Approximate values from a learned model:

Crystal & Theory & Grain boundary segregation free energy [eV] \\
\hline
P in Co at 650 K & ML-r²SCAN & -0.9 \\
Mo in Ru at 550 K & ML-r²SCAN & -0.2 \\
Mg solute in hcp Co at 700 K & ML-r²SCAN & -0.5 \\
Ni with Mg in solid solution (500 K) & ML-r²SCAN & -0.6 \\
Au in Ni at 750 K & ML-r²SCAN & -0.6 \\
Zr in Rh at 800 K & ML-r²SCAN & -0.5 \\
Mo with H in solid solution (550 K) & ML-r²SCAN & -0.9 \\
Pd with Li in solid solution (500 K) & ML-r²SCAN & 0.0 \\